Estimated by a model fitted to DFT

{"compound": "GaN", "system": "(Sc_Ga–K_Ga) defect complex", "method": "ML-HSE06", "binding energy Eb (neutral defects, positive means attraction) [eV]": 0.18}
{"compound": "rutile TiO₂", "system": "(Liᵢ–Ga_Ti) defect complex", "method": "ML-estimated HSE06", "binding energy Eb (neutral defects, positive means attraction) [eV]": 3.24}
{"compound": "zinc-blende Si₀.₅Ge₀.₅", "system": "(V_Ge–Sn_Ge) defect complex, ordered alloy", "method": "ML-estimated HSE06", "binding energy Eb (Sn_Ge (q = 0) + V_Ge (q = 0) -> (Sn_Ge-V_Ge) (q = 0), positive means attraction) [eV]": 0.46}
{"compound": "ferroelectric orthorhombic HfO₂", "system": "(Cᵢ–F_O) defect complex", "method": "surrogate HSE06", "binding energy Eb (F_O (q = +1) + Cᵢ (q = 0) -> (F_O-Cᵢ) (q = +1), positive means attraction) [eV]": 0.24}
{"compound": "4H-SiC", "system": "(Co_Si–B_Si) defect complex", "method": "surrogate HSE06", "binding energy Eb (Fermi level in the middle of the gap, positive means attraction) [eV]": -0.14}
{"compound": "hexagonal BN", "system": "(Hᵢ–La_B) defect complex", "method": "surrogate HSE06", "binding energy Eb (Fermi level in the middle of the gap, positive means attraction) [eV]": 2.18}
{"compound": "sapphire (Al₂O₃)", "system": "(F_O–As_Al) defect complex", "method": "ML-HSE06", "binding energy Eb (Fermi level in the middle of the gap, positive means attraction) [eV]": 0.6}
{"compound": "Si", "system": "(Crᵢ–Sb_Si) defect complex", "method": "estimated HSE06", "binding energy Eb (Sb_Si (q = +1) + Crᵢ (q = +1) -> (Sb_Si-Crᵢ) (q = +2), positive means attraction) [eV]": -0.36}
{"compound": "β-Ga₂O₃", "space_group": "C2/m", "system": "(Ag_Ga–Ag_Ga) defect complex", "method": "ML-predicted HSE06", "binding energy Eb (Ag_Ga (q = +1) + Ag_Ga (q = +1) -> (Ag_Ga-Ag_Ga) (q = +2), positive means attraction) [eV]": 0.26}
{"compound": "zinc-blende GaAs", "space_group": "F-43m", "system": "As on Ga's site next to W on Ga's site", "method": "ML-predicted HSE06", "binding energy Eb (As_Ga (q = 0) + W_Ga (q = -1) -> (As_Ga-W_Ga) (q = -1), positive means attraction) [eV]": 0.4}
{"compound": "α-quartz SiO₂", "system": "(V_Si–Mg_Si) defect complex", "method": "ML-HSE06", "binding energy Eb (Mg_Si (q = 0) + V_Si (q = 0) -> (Mg_Si-V_Si) (q = 0), positive means attraction) [eV]": 3.58}
{"compound": "HfZrO4", "space_group": "Pc", "system": "Ge on Zr's site next to Sc on Hf's site, an ordered alloy", "method": "estimated HSE06", "binding energy Eb (Fermi level at the conduction band minimum, positive means attraction) [eV]": -0.14}